Estimates from a network trained on simulations for materials that may not exist (not first-principles results).

Task: estimate the ML-r²SCAN result for antiperovskite CNi3Zn.
Answer: ħω_p 3.74 eV

Task: estimate the ML-r²SCAN result for GeS5Y6 (space group C2/m, #12).
Answer: ħω_p 4.82 eV

Q: What does ML-r²SCAN give for IrMg3Sr (space group Pm-3m, #221)?
A: The ħω_p is 4.42 eV.

Q: What does ML-r²SCAN give for LaAu2Si2O (space group I4/mmm)?
A: The ħω_p is 4.30 eV.

Task: estimate the ML-r²SCAN result for Ba4Sr3NiAs2RuAu (space group Pm).
Answer: ħω_p 1.38 eV

Q: What does ML-r²SCAN give for Cu5Mn4Y2Zn9 (space group Cmmm, #65)?
A: The intraband plasma energy at the r2SCAN level is 3.03 eV.

Task: estimate the ML-r²SCAN result for Al15Si4 (space group I-43d).
Answer: ħω_p 6.02 eV

Q: What does ML-r²SCAN give for In2ScV2W3 (space group P-1, #2)?
A: The ħω_p is 2.35 eV.

Q: What does ML-r²SCAN give for CoGeTi4 (space group P4/mcc, #124)?
A: The ħω_p is 2.18 eV.

Task: estimate the ML-r²SCAN result for Al3Pd4Zn (space group R-3m, #166).
Answer: ħω_p 7.68 eV

Q: What does ML-r²SCAN give for SiSnYb (space group P6_3mc, #186)?
A: The ħω_p is 2.34 eV.

Task: estimate the ML-r²SCAN result for Al23In7Pt9Sr23 (space group Cmcm, #63).
Answer: ħω_p 1.84 eV

Q: What does ML-r²SCAN give for CuIrZn4Si2 (space group P4/mmm)?
A: The ħω_p is 5.38 eV.

Q: What does ML-r²SCAN give for Be2Fe9Os9Sb2Zn2 (space group P4/mmm, #123)?
A: The ħω_p is 2.69 eV.

Q: What does ML-r2SCAN+rVV10 give for AuBi2Co (space group Cmcm, #63)?
A: The ħω_p is 3.52 eV.

Q: What does an ML model of the bands' velocities (r2SCAN, with PBEsol's spin-orbit correction) give for iridium(IV) sulfide (IrS2) (space group P-3m1, #164)?
A: The intraband plasma energy at the r2SCAN level is 3.98 eV.

Task: estimate the ML-r²SCAN result for Ag5Ir2Mg6Rh2Zn (space group Pbam, #55).
Answer: ħω_p 4.30 eV

Q: What does ML-r²SCAN give for Au4SbSi (space group P-1, #2)?
A: The ħω_p is 4.74 eV.

Q: What does ML-r²SCAN give for Ca3Pd4Ga4 (space group I-43m)?
A: The ħω_p is 3.13 eV.

Q: What does ML-r²SCAN give for Ag4Ba6C5Ir3Nb3 (space group Cm, #8)?
A: The ħω_p is 2.44 eV.

Task: estimate the ML-r²SCAN result for Rh5V3 (space group Cmmm, #65).
Answer: ħω_p 3.65 eV

Task: estimate the ML-r²SCAN result for Cu4Y3Zn2 (space group C2/m, #12).
Answer: ħω_p 4.47 eV

Task: estimate the ML-r²SCAN result for AlCoSnSr2 (space group I-42m, #121).
Answer: ħω_p 1.79 eV

Q: What does ML-r2SCAN+rVV10, from the Fermi surface give for O4TiW (space group P2_1/c, #14)?
A: The average plasma frequency is 1.12 eV.